Estimates, from a fitted model

# ML-estimated bandgap [electron volts]; ML-estimated mean atomic volume [Å³]; ML-estimated thermal conductivity [W/(m K)]
Zn0.9Ni0.1O is 3.3 11.74 12.0
ZrCo3C10IO11 is 3.3 18.55 3.84
CsYb0.02Mg0.98Cl3 is 8.4 28.0 0.91
LiTiAg3S4 is 2.1 21.7 0.76
Sn0.67Ti0.33Se2 is 0.53 24.6 2.13
K2AgRhF6 is 3.1 15.65 1.01
HScCr2O8 is 2.5 12.86 3.14
Ho2NiO11Si3Sr is 4.6 12.02 2.75